Machine-learning estimates, not calculations

{"compound": "CaAg(001) (Cmcm)/NdOCl(001) (P4/nmm)", "method": "ML-predicted r²SCAN+rVV10", "remark": "this method failed a lab check: work of separation", "work of separation (WoS) [J m-2]": 0.55}
{"compound": "LuIr2(100) (Fd-3m)/Ru2Si(001) (Pnma)", "method": "ML-predicted r²SCAN+rVV10", "work of separation (WoS) [J m-2]": 4.07}